Estimates, from a fitted model

Columns: ML-estimated band gap [eV]; ML-estimated bulk modulus [gigapascals]
Cs3Sb0.5Bi1.5F9: 4.50, 21
SnS1.95O0.05 [P-3m1]: 2.20, 30
Nd0.53Bi1.47S3: 0.96, 51
Ge2HN3: 3.90, 100
Zn0.9Hg0.1O: 2.54, 140
Ho0.6Lu0.4VO4: 3.67, 140
CaMg(GeO3)2: 5.44, 110
K2Mn3(B4O7)4: 4.96, 110
Ba2Pt3S8: 1.48, 49
Ba2ZnBiO6: 1.84, 130
MgBiClO2: 3.69, 49
Ba0.98Sr0.02Al2Se4: 4.17, 32
Sr2NiOsO6: 0.62, 160
Sn0.44Ta1.56N3.03O0.12: 1.70, 230
SAsCl3: 3.02, 9
Ho8Bi2Se15: 0.97, 63
ZrS1.9Se0.1: 1.70, 39
Li0.7Na0.3AsSe2: 1.47, 25
Ba2Mg0.95Co0.05MoO6: 2.17, 130
Si2Sb2S2Se3: 1.44, 27
Fe(IO3)2: 2.31, 42
Er2Se1.5S1.5: 2.39, 68
SrCa2Ti2H14: 2.29, 48
Sr3Mg1.95Fe0.05O7: 2.73, 100
Tl2AgTe3Br: 0.89, 23
SiAg2Se3: 1.86, 47
La2Ti2Se2O5: 1.28, 100
Ti0.8Te0.2O2: 2.99, 130
SmIn(SbO4)2: 3.49, 160
Ag1.9Tl0.1In2Se3S: 1.47, 44
Sn0.28Ge0.72Se: 1.00, 35
HCu2GaO4: 2.52, 100